Machine-learning estimates, not calculations

- Ni(001)–Ti-ended 211 MAX-type Ti<sub>2</sub>GaC(0001) interface: ML-estimated r²SCAN+rVV10 (remark: this method has passed no lab check, and failed one on pairs that react) interfacial work of separation 5.4 J/m2